Surrogate-model predictions

- Y2O3 (space group Ia-3), S migration by the interstitial mechanism, bixbyite, charge +2: ML-estimated DFT (r2SCAN) migration barrier 1.66 eV
- SiC (space group F-43m), Bi migration by the vacancy mechanism, 3C, on C's site, paired with a vacancy of C, charge -1: ML-DFT (r2SCAN) migration barrier 5.47 eV
- ZnSe (space group F-43m), Sb migration by the interstitial mechanism, zinc-blende, charge -1: surrogate DFT (r2SCAN) migration barrier 0.76 eV
- monoclinic ZrO$_2$ (space group P2$_1$/c), Re$_{i}$ diffusion, q=+4: estimated hybrid DFT (HSE06) migration barrier 2.75 eV
- monoclinic HfO$_2$ (space group P2$_1$/c), diffusion of the As$_{O}$-Vac$_{O}$ complex, q=+1: ML-estimated DFT (r2SCAN) migration barrier 2.84 eV